Output of a DFT surrogate for possibly hypothetical materials

ML-r²SCAN run on YInF6 in R-3 finished: Debye temperature = 266 K
ML-r²SCAN run on LaBi₂S₃ in P3̄m1, No. 164 finished: Debye temperature = 161 K
ML-r²SCAN run on K₂Rb₃Mg₅As₅ in I4̄m2, No. 119 finished: Debye temperature = 265 K
ML-r2SCAN+rVV10 run on Mg3AlSb2P in C2/m finished: Debye temperature = 296 K
ML-r²SCAN run on CaMgZn2O4 in I-42m finished: Debye temperature = 371 K
ML-r²SCAN run on Pd20Sn3B6 in Fm-3m finished: Debye temperature = 296 K
ML-r²SCAN run on LiTbW₂O₈ in P2/c, No. 13 finished: Debye temperature = 315 K
ML-r²SCAN run on SrY₃Zn₃Ge₂Ru₄ in Amm2, No. 38 finished: Debye temperature = 316 K